Estimates for ideal, clean interfaces

I4/mmm Sr₂ZnN₂(001) covered by R3̄m Ti₈C₅(011̄2) by estimated r2SCAN+rVV10 (remark: this method failed a lab check: work of separation) -> ideal work of separation 1.1 J/m²
Pm3̄m TbMg(111) covered by P6₃/mmc NbSe₂(0001) by estimated r2SCAN+rVV10 -> ideal work of separation 2.5 J/m²